Surrogate-model predictions

| Crystal | Symmetry | System | Theory | Result |
|---|---|---|---|---|
| cubic BN | - | C_B-Na_B pair | ML-HSE06 | complex binding energy for total charge +1 0.9 eV |
| hexagonal La2O3 | - | C_O substitutional defect and substitutional Cu on the La site side by side | surrogate HSE06 | binding energy (positive if they attract) (between neutral defects) 5.12 eV |
| beta-Ga2O3 | - | substitutional Mo on the Ga site directly beside a single Mo atom replacing Ga | estimated HSE06 | binding energy when E_F lies at mid-gap -0.3 eV |
| SiGe, ordered as zinc blende (the real alloy is random) | - | B_Si-N_Si complex | estimated HSE06 | binding energy associated with B_Si(-1) + N_Si(+1) → B_Si–N_Si(0) 0.3 eV |
| Hf0.5Zr0.5O2 in hafnia's polar orthorhombic form, with Hf and Zr in alternate (001) planes | - | nearest-neighbour pair of a single Y atom replacing Hf and an empty Zr lattice site | surrogate HSE06 | binding energy (Fermi level at mid-gap) -0.41 eV |
| monoclinic ZrO2 | - | W_Zr-Li_i pair | ML-estimated HSE06 | neutral-state association energy 0.75 eV |
| monoclinic HfO2 | - | substitutional Na on the Hf site directly beside the Mg_Hf substitutional defect | ML-HSE06 | binding energy (positive if they attract) (between neutral defects) 1.16 eV |
| zincite (ZnO) | - | As_O substitutional defect immediately neighbouring the Sr-on-Zn substitution | surrogate HSE06 | energy gain upon As_O(0) + Sr_Zn(0) → As_O–Sr_Zn(0) -0.02 eV |
| α-quartz SiO2 | P3221 | Ge_Si-P_Si pair | ML-HSE06 | binding energy associated with Ge_Si(0) + P_Si(-1) → Ge_Si–P_Si(-1) 1.11 eV |
| wurtzite GaN | P63mc | As on the Ga site paired with an As atom occupying a N site | estimated HSE06 | pair binding energy for a Fermi level at the valence band's top 0.05 eV |
| zinc-blende GaAs | F-43m | niobium in place of one gallium atom next to selenium substituting for arsenic | ML-estimated HSE06 | binding energy (Fermi level at the conduction band's bottom) 0.34 eV |
| InGaZnO4 | P2/m | single F interstitial adjacent to one Fe atom in an interstitial position, an ordered alloy | ML-estimated HSE06 | binding energy of the complex formed via F_i(-1) + Fe_i(+2) → F_i–Fe_i(+1) 1.26 eV |
| bixbyite In2O3 | Ia-3 | nearest-neighbour pair of substitutional La on the In site and Al on the In sublattice | estimated HSE06 | defect-pair binding energy for Al_In(+1) + La_In(0) → Al_In–La_In(+1) 0.37 eV |
| beta-Si3N4 | P63/m | O on N's site next to Sb on Si's site | ML-estimated HSE06 | binding energy (positive if they attract) (between neutral defects) 3.66 eV |
| anatase TiO2 | - | interstitial Cl atom with the Be_i defect as its nearest neighbour | ML-predicted HSE06 | binding energy (positive if they attract) (between neutral defects) 0.79 eV |
| silicon | - | In_Si-Mn_i complex | ML-predicted HSE06 | binding energy (positive if they attract) (Fermi level at the valence band's top) 1.01 eV |
| 2H-WS2 | - | Re substituting for W beside a Hf atom occupying a W site | surrogate HSE06 | defect-pair binding energy for Hf_W(-2) + Re_W(+1) → Hf_W–Re_W(-1) 1.03 eV |
| wurtzite AlN | P63mc | Ga on Al's site next to interstitial Ni | estimated HSE06 | binding energy for all-neutral constituents 0.12 eV |
| zinc-blende BAs | - | Co atom at an interstitial site beside substitutional Ga on the B sublattice | ML-predicted HSE06 | association energy for Ga_B(0) + Co_i(+1) → Ga_B–Co_i(+1) 0.07 eV |
| bulk 2H-MoS2 | - | Ca_Mo-Y_Mo pair | surrogate HSE06 | binding energy of the pair in charge state -3 -0.42 eV |
| beta-SiC | - | V_C defect directly beside the Na_i defect | ML-HSE06 | fixed-charge binding energy (q = +2) 0.41 eV |
| CuAu-I ordered InGaAs2 | P-4m2 | single Mo atom replacing In directly beside Na at an interstitial site, an ordered alloy | ML-estimated HSE06 | binding energy of the complex formed via Mo_In(0) + Na_i(+1) + e⁻ → Mo_In–Na_i(0) 0.11 eV |
| zinc-blende GaP | - | Co atom at an interstitial site next to a F atom at an interstitial site | estimated HSE06 | defect-pair binding energy for Co_i(+1) + F_i(+1) → Co_i–F_i(+2) -0.02 eV |
| hafnon, HfSiO4 | - | substitutional Sn on the Hf site with the Re-on-Hf substitution as its nearest neighbour | ML-predicted HSE06 | fixed-charge binding energy (q = -3) -0.1 eV |
| sphalerite ZnSe | - | Ba at a site normally held by Zn and Y on the Zn sublattice side by side | ML-estimated HSE06 | binding energy for E_F pinned at the valence band's top 0.01 eV |
| tetragonal GeO2 | - | Ni_Ge-W_Ge pair | ML-predicted HSE06 | charge-neutral pair binding energy 4.81 eV |
| wurtzite BeO | - | P_Be-Li_i complex | estimated HSE06 | binding energy of the pair in charge state +2 -0.62 eV |
| zinc-blende ZnS | - | substitutional Ge on the Zn sublattice next to Re on the Zn site | ML-HSE06 | charge-conserving binding energy for Ge_Zn(0) + Re_Zn(0) → Ge_Zn–Re_Zn(0) 0.38 eV |
| zinc-blende InP | - | complex of substitutional lithium on the indium sublattice and nitrogen in place of one phosphorus atom | ML-predicted HSE06 | complex binding energy for total charge 0 0.42 eV |
| alpha-Ge | - | Mg on Ge's site next to Mg on Ge's site | estimated HSE06 | binding energy when E_F lies at the conduction band's bottom -1.54 eV |
| rock-salt MgO | - | nearest-neighbor pair of a Mn_i interstitial and Ag at a Mg site | estimated HSE06 | pair binding energy at total charge +3 0.94 eV |
| ZnTe | F-43m | Ca_Zn-H_i pair | surrogate HSE06 | pair binding energy at total charge +1 0.27 eV |